These calculated values have been blurred a little, so none is exact.

According to approximate HSE06, the complex binding energy for neutral pair from neutral constituents (positive means attraction) for Ca on Ga's site next to Mn on Ga's site in wurtzite GaN (P63mc) equals about 1.57 eV.
Note on an As_Si-Ga_Si pair in zinc-blende SiGe (F4̄3m, ordered alloy) (remark: As_Si–Ga_Si(0) can rearrange into a lower defect): complex binding energy for neutral pair from neutral constituents (positive means attraction) with approximate HSE06 is 1.6 eV.
Going by approximate HSE06, the complex binding energy for neutral pair from neutral constituents (positive means attraction) for Zn on Sn's site next to interstitial H in rutile SnO2 (P42/mnm) should be 2.5 eV.
Going by approximate HSE06, the complex binding energy for neutral pair from neutral constituents (positive means attraction) for a B_Ge-In_Ge pair in alpha-Ge should be about -0.20 eV.
In the approximate HSE06 description of a C_Ga-Mn_Ga pair in α-GaN, the complex binding energy for neutral pair from neutral constituents (positive means attraction) is about 1.93 eV.
For reference, the approximate HSE06 complex binding energy for neutral pair from neutral constituents (positive means attraction) for a Si_C-Oᵢ pair in 4H-SiC is 0.48 eV.
Going by approximate HSE06, the complex binding energy for neutral pair from neutral constituents (positive means attraction) for a Cl_O-Ge_Zr pair in baddeleyite (ZrO₂) should be about 1.4 eV.
The short answer is that the approximate HSE06 complex binding energy for neutral pair from neutral constituents (positive means attraction) for Si on C's site next to interstitial F in 4H-SiC (P63mc) is 1.22 eV.
According to approximate HSE06, the complex binding energy for neutral pair from neutral constituents (positive means attraction) for a N_O-Gaᵢ pair in β-Ga₂O₃ equals 2.40 eV.
Next is a Zr_La-V_O pair in hexagonal La₂O₃ (remark: a level of Zr_La(0) may be missing), where approximate HSE06 puts the complex binding energy for neutral pair from neutral constituents (positive means attraction) at about 0.12 eV.
